Q: What does ML-r2SCAN+U give for TaCrNi3Ge2O11 (P21/c)?
A: The Poisson's ratio ν is 0.285.

Task: estimate the ML-r2SCAN+rVV10 result for Pb$_2$MgBr$_6$ (#12).
Answer: valence-band density-of-states effective mass 3.08 mₑ